Properties predicted by machine learning for materials that may not exist

Within ML-r2SCAN+rVV10, a-Sb38Te38S24 (remark: a learned potential made the glass) is found to have a Young modulus of 21 GPa.

a-Se65Cr20Te15 was studied in ML-r2SCAN+rVV10 (remark: a learned potential made the glass), where its Young modulus equals 22 GPa.

Within ML-r2SCAN+rVV10, a-HfO2-CaO-SiO2-Lu2O3 (molar ratio 74.5:16.3:7.1:2) (remark: a learned potential made the glass) is found to have a Young modulus of 127 GPa.

Within ML-r2SCAN+rVV10, a-SiO2-ZrO2-In2O3 (molar ratio 68.9:21.9:9.3) (remark: a learned potential made the glass) is found to have a Young modulus of 76 GPa.

Within ML-r2SCAN, Co66B17Ni12Ge5 metallic glass (remark: a learned potential made the glass; the modulus is about 15% above a fully relaxed glass's) is found to have a Young modulus of 160 GPa.

Within ML-r2SCAN+rVV10, a-ZrO2-Al2O3-Sc2O3-La2O3 (molar ratio 60.1:18.9:11.2:9.8) (remark: a learned potential made the glass) is found to have a Young modulus of 128 GPa.

Within ML-r2SCAN+rVV10, a-TiO2-Ta2O5-Al2O3-ZrO2 (molar ratio 74.4:9.3:7:9.3) (remark: a learned potential made the glass) is found to have a Young modulus of 121 GPa.

a-Y2O3-P2O5 (molar ratio 57:43) was studied in ML-r2SCAN+rVV10 (remark: a learned potential made the glass), where its Young modulus equals 83 GPa.